Output of a DFT surrogate for known or invented materials (not first-principles results)

ML-r2SCAN+rVV10 predicts that Nb4OTe9I4 in C2/c has a conduction-band effective mass of 1.82 mₑ.
ML-r²SCAN predicts that Zr2Ni3Al in P63/mmc has a formation energy per atom of -0.53 eV atom⁻¹.
ML-r2SCAN+U predicts that PdMnO3 in R3m has a formation energy per atom of -1.20 eV atom⁻¹.
ML-r²SCAN gives Sr4CaAu2O8 in I4/mmm a static dielectric constant of 14.3.
ML-HSE gives amorphous SiTaON (30.7 at.% Si, 5.8 at.% Ta, 38.7 at.% O and 24.8 at.% N) (remark: a learned potential made the glass) an estimated Eg including tail states of 3.29 eV.
ML-r2SCAN, without spin-orbit coupling, over all directions gives Ca2CdHgSe4 in I-42m a conduction-band effective mass of 0.230 mₑ.
ML-r²SCAN gives the PtTl–amorphous HfSiO4 interface (remark: a learned potential made the glass; this method failed a lab check) an effective work function of 4.26 eV.
ML-r2SCAN+rVV10 with HSE06 band edges gives the Cu(001)/thortveitite-structured Y2Si2O7(110) interface an n-SBH of 2.38 eV.
ML-r2SCAN with HSE06's shift predicts that amorphous ZrLaON (34.4 at.% Zr, 3.4 at.% La, 38.5 at.% O and 23.6 at.% N) (remark: a learned potential made the glass; this method failed a lab check) has an estimated Tauc optical gap of 3.20 eV.
ML-r²SCAN predicts that TmHO in R-3m (remark: without LO-TO splitting) has an ω_max(Γ) of 1252 1/cm.
ML-r2SCAN+rVV10 gives amorphous SiAlBaON (19 at.% Si, 18.6 at.% Al, 3.7 at.% Ba, 36.3 at.% O and 22.3 at.% N) (remark: a learned potential made the glass) a dens. of 3.24 g cm⁻³.
ML-r²SCAN predicts that Co4NiPt5 (101) in P4/mmm has an E_surf of 2.08 J m-2.
ML-r2SCAN+rVV10 predicts that RbPuH2Br8 in P-1 has a conduction-band effective mass of 15.7 mₑ.
ML-r²SCAN predicts that Zn4Mo10C3O3 in Pca21 has an estimated electronic band gap of 0.00 eV.
ML-r²SCAN gives ZrV5Al5 (010) in C2/m a work function of 4.26 eV.
ML-r²SCAN predicts that PbW2O6 in Fm-3m has an intrinsic resistivity at 300 K of 9.2 μΩ cm.